Learned estimates of DFT results for materials that may not exist (not calculations).

Crystal & Theory & Remark & Tensile modulus [GPa] \\
\hline
amorphous silicon-phosphorus-carbon-oxygen (14 at.% Si, 13 at.% P, 63 at.% C and 10 at.% O, 2.525 g/cc) & ML-r2SCAN+rVV10 & a learned potential made the glass & 209 \\
amorphous Mg41Si32B27 oxide & ML-r2SCAN+rVV10 & a learned potential made the glass & 80 \\
amorphous Zr77S23 oxide & ML-r2SCAN+rVV10 & a learned potential made the glass & 102 \\
amorphous lanthanum-bismuth-arsenic-selenium (9 at.% La, 2 at.% Bi, 4 at.% As and 85 at.% Se) & ML-r2SCAN+rVV10 & a learned potential made the glass & 15.9 \\
a-La$_{31.6}$Sr$_{10.5}$O$_{57.9}$ & ML-r2SCAN+rVV10 & a learned potential made the glass & 66 \\
amorphous Zn52Pb36Si12 oxide & ML-r2SCAN+rVV10 & a learned potential made the glass & 48.2 \\
tungsten-indium-carbon metallic glass (64 at.% W, 29 at.% In and 7 at.% C) & ML-r2SCAN+rVV10 & a learned potential made the glass & 126 \\
a-Ge$_{15.2}$Mg$_{11.5}$Hf$_{10.4}$O$_{62.8}$ & ML-r2SCAN+rVV10 & a learned potential made the glass & 108 \\
amorphous Y50Ge29Si21 oxide & ML-r2SCAN+rVV10 & a learned potential made the glass & 94 \\
amorphous Ti70La30 oxide & ML-r2SCAN+rVV10 & a learned potential made the glass & 106 \\
amorphous Ni65Si35 oxide & ML-r2SCAN+rVV10 & a learned potential made the glass & 87 \\
amorphous Al72Co28 oxide & ML-r2SCAN+rVV10 & a learned potential made the glass & 150 \\
amorphous silicon-arsenic-tellurium (9 at.% Si, 46 at.% As and 45 at.% Te) & ML-r2SCAN+rVV10 & a learned potential made the glass & 20.3 \\
a-Mg$_{32.8}$Hf$_{8.1}$Al$_4$O$_{55.1}$ & ML-r2SCAN+rVV10 & a learned potential made the glass & 134 \\
amorphous selenium-sulfur (54 at.% Se and 46 at.% S) & ML-r2SCAN+rVV10 & a learned potential made the glass & 10.6 \\
amorphous cobalt-tungsten-germanium-sulfur (37 at.% Co, 16 at.% W, 33 at.% Ge and 14 at.% S) & ML-r2SCAN+rVV10 & a learned potential made the glass & 115 \\
a-Zr$_{25.2}$Ca$_{7.9}$Ge$_{2.9}$O$_{64}$ & ML-r2SCAN+rVV10 & a learned potential made the glass & 117 \\
amorphous tungsten-gallium-selenium-sulfur (16 at.% W, 13 at.% Ga, 6 at.% Se and 65 at.% S) & ML-r2SCAN+rVV10 & a learned potential made the glass & 27.7 \\
amorphous B61Si33Pd6 oxynitride with 30% N & ML-r2SCAN+rVV10 & a learned potential made the glass & 67 \\
a-Si$_{14.8}$Y$_{11.9}$Al$_{10.4}$O$_{63}$ & ML-r2SCAN+rVV10 & a learned potential made the glass & 98 \\
amorphous germanium-tellurium-selenium (28 at.% Ge, 43 at.% Te and 29 at.% Se) & ML-r2SCAN+rVV10 & a learned potential made the glass & 18.4 \\
amorphous Si₀.₈La₀.₁₂Zr₀.₀₈O₁.₀₇N₀.₅₈ & ML-r2SCAN+rVV10 & a learned potential made the glass & 116 \\
iron-nickel-yttrium metallic glass (90 at.% Fe, 5 at.% Ni and 5 at.% Y) & ML-DFT-r2SCAN & a learned potential made the glass; the modulus is about 15% above a fully relaxed glass's & 130 \\
a-Ti$_{30.7}$Mg$_{9.7}$O$_{36.3}$N$_{23.2}$ & ML-r2SCAN+rVV10 & a learned potential made the glass & 150 \\